These calculated values have been blurred a little, so none is exact

Task: estimate the approximate HSE06 result for Al-site Ca (Ca_Al) in α-Al2O3.
Answer: E_CBM - E(0/1-) 7.44 eV

Task: estimate the approximate HSE06 result for a H–vacancy defect pair (H_i–V_N) in h-BN.
Answer: E_CBM - E(2+/0) 4.18 eV